Estimates, from a fitted model

Table. ML-estimated effective electron mass [m₀].
Ba0.9966O0.08Se0.92, 0.44
CaIn2IrO6, 3.4
Cs2Tl9Fe2P3S13, 2.5
AgF0.1Br0.9, 0.27
Rb3Ho4Ta3O15, 0.9
Cd1.45In1.1Ti0.0225Sn0.4275O4, 0.20
Cd1.45In1.1Sn0.414Cu0.036O4, 0.20
Pb0.3Sn0.7Se, 0.08
K0.25Cs0.75ZnAs, 0.12
La3BTeO9, 0.8
K2CuCl3.95F0.05, 2.9
HgS0.84Se0.16, 0.12
Ga0.99Ge0.01N, 0.21
Sr3Sn6As8, 0.15
BeAs2, 0.46
HfFeN2, 0.76